| Crystal | Theory | Remark | Result |
|---|---|---|---|
| YLuO3/PbZr0.75Ti0.25O3 on Ca0.5Pb0.5HfO3(001) | an ML model of a dielectric-dependent hybrid+SOC | this method failed a lab check | conduction band offset ΔE_c (positive if lower in YLuO3) -2.78 eV |
| Ba0.5Sr0.5Sn0.5Ti0.5O3/BaxSr1−xZrO3 (x = 0.5) heterojunction grown on BaSn0.25Ge0.75O3(001) | an ML model of a dielectric-dependent hybrid+SOC | this method failed a lab check | conduction band offset ΔE_c (positive if lower in Ba0.5Sr0.5Sn0.5Ti0.5O3) 0.28 eV |